Predictions of a model fitted to DFT for possibly hypothetical materials (not simulated directly):

| compound | symmetry | case | theory | remark | result |
|---|---|---|---|---|---|
| tetragonal TaMoN(001) contact on tetragonal BAsO₄(100) | - | - | ML-r2SCAN+rVV10 with HSE06 band edges | this method failed a lab check | electron barrier 1.95 eV |
| SbO2 | P21/c | - | ML-r2SCAN meta-GGA | - | shear modulus 62 GPa |
| cubic TiIr₃(110) contact on hexagonal BeO(101̄0) | - | - | ML-r2SCAN+rVV10 with HSE06 band edges | this method failed a lab check | electron barrier 5.10 eV |
| Ba6LaSc5Mo3O24 | P1 | - | ML-HSE06 hybrid DFT | - | estimated band gap 3.35 eV |
| Cd₃GeO₅ | I4cm | neutral v_O, O-rich conditions | ML-r2SCAN meta-GGA | - | defect formation energy 2.61 eV |
| Bi2Y4Te9 | P-3c1 | Te on Bi's site | ML-r2SCAN with HSE06 band edges | further charges may be stable | transition level above valence band (+1/0) 0.52 eV |
| Cu₄ZrSe₄(001) | I4̄2m | from the bulk band edges | ML-r2SCAN meta-GGA | - | ionization energy 5.55 eV |
| Al₀.₁₂₅In₀.₈₇₅As/In₀.₆₂₅Ga₀.₃₇₅As₀.₅₆₂₅P₀.₄₃₇₅ heterojunction, (001) orientation, at the in-plane lattice constant of InP | - | - | ML-HSE06 with spin–orbit coupling | this method failed a lab check | electron barrier from the first layer into the second 0.13 eV |
| PbAs₂Se₄ | C2/m | - | ML-r2SCAN meta-GGA | - | mean electron mass 0.219 m_e |
| CaZn₂Sb₂ | P3̄m1 | - | ML-r2SCAN+rVV10 | - | hole mass 0.264 m_e |
| La₆O₅Se | C2/m | - | ML-GGA-PBEsol | - | shear modulus 56 GPa |
| Pd4Zn3In | P4/mmm | - | ML-r2SCAN meta-GGA | - | plasma frequency 7.02 eV |
| CdY₂SiN₄ | I4̄2m | - | ML-r2SCAN, without spin-orbit coupling, averaged at 300 K, over all directions | - | mean hole mass 1.23 mₑ |
| 1L-WSSe (Se side down) in contact with Hf(0001) | - | - | ML-r2SCAN+rVV10 with HSE06 band edges | this method failed a lab check | electron barrier 0.75 eV |
| Nb₂O₅(110) (B-type pentoxide type)/Ca(001) interface | - | - | ML-r2SCAN+rVV10 | this method failed a lab check | work of separation 2.56 J/m² |
| PbSnO₃/Bi₀.₅La₀.₅ScO₃ heterojunction, (001) orientation, at the in-plane lattice constant of Sr₀.₅Pb₀.₅ZrO₃ | - | - | an ML model of a dielectric-dependent hybrid with spin–orbit coupling | this method failed a lab check | electron barrier from the first layer into the second 0.92 eV |
| Ca₃MoN₄ | Pmn2₁ | - | ML-r2SCAN meta-GGA | without LO-TO splitting | top optical phonon 868 cm-1 |
| Au₂(O₂)F₆(110) | C2 | from the bulk band edges | ML-r2SCAN+rVV10 | - | ionization energy 8.46 eV |
| LaAg4 | I4/mmm | - | ML-r2SCAN meta-GGA | - | plasma frequency 4.87 eV |
| Ni₆AgIn₅ | Immm | - | ML-r2SCAN meta-GGA | - | bulk modulus 139 GPa |
| C₁₆H₈BrClF₃NO | P1̄ | - | ML-HSE06 hybrid DFT | - | estimated band gap 3.38 eV |
| Na₂Li₆Te₃Pt₄WO₂₄ | P1̄ | - | ML-HSE06 hybrid DFT | - | estimated band gap 3.50 eV |
| PaGeO₄F | C2/m | Sn_Pa | ML-r2SCAN with HSE06 band edges | further charges may be stable | transition level above valence band (0/-1) 2.87 eV |
| Zn3FeTi4O12 | P21 | - | ML-r2SCAN meta-GGA | - | shear modulus 70 GPa |